Machine-learning estimates, not calculations

rock-salt MgO, Cl interstitial [-1]; surrogate r2SCAN; long-range migration barrier 1.46 eV
Al2O3 (C2/m), F_int with charge +1, θ-phase; ML-HSE06; hopping barrier for long-range diffusion 1.86 eV